Machine-learning estimates, not calculations

surrogate r2SCAN+rVV10 gives a NiSi₂(111) [Fm3̄m]/TiIr₃(100) [Pm3̄m] stack a work of interfacial separation of 4.6 J m⁻².